# Neural-network predictions for possibly hypothetical materials (not calculations)

ML-r²SCAN shifted to the HSE06 gap run on Tl2CdN2O7 (P42/mnm) finished: α_direct at λ = 589 nm = 0.0 per μm
ML-r²SCAN+rVV10 run on F-43m ScNiSb (110)/P-62m CaAgP (10-10) finished: shortest nearest-neighbor distance across the interface = 2.36 Å
ML-DFT (r2SCAN) run on Sr2Au3Al6 (No. 189) finished: imaginary part of the dielectric constant due to interband transitions at 5 eV = 4.57
ML-DFT (r2SCAN) run on MgMo3Os4 (I4/mmm) finished: cohesive energy (E_coh) = 6.32 eV per atom
ML-r²SCAN with HSE06's shift run on a-SnInAlOx (Sn:In:Al = 72:18:10) (remark: a learned potential made the glass; this method failed a lab check) finished: refractive index at a wavelength of 633 nm = 2.056
ML-DFT (r2SCAN) run on Pr2CN (No. 15) finished: stiffness coefficient c66 = 55.6 GPa
ML-r²SCAN, against HSE06's band edges run on ordered In0.75Al0.25P (No. 215), Cu atom occupying an Al lattice site (Cu_Al) finished: energy separation between the deepest defect level and the nearest band edge = 0.87 eV
ML-HSE06 + spin-orbit coupling run on interface of GaAs1−xSbx (x = 0.5) with AlP on GaP0.375Sb0.625(110) finished: estimated bandgap of the first layer = 0.74 eV
ML-r²SCAN+rVV10 shifted to the HSE06 gap run on Dy2Y3Lu5O20 (No. 8) finished: α_direct at λ = 589 nm = 0.0 per μm
ML-DFT (r2SCAN) run on Nb5Pd4Sb4 (I4/m) finished: imaginary part of the dielectric constant due to interband transitions at 1.25 eV = 30.5
ML-DFT (r2SCAN) run on Ni2SnS3 (No. 164) finished: speed of longitudinal sound waves = 4.53 km/s
ML-DFT (r2SCAN) run on Fe6Co7Ge6Ru2 (No. 107) finished: highest spin moment in any atom-centred sphere = 3.07 Bohr magnetons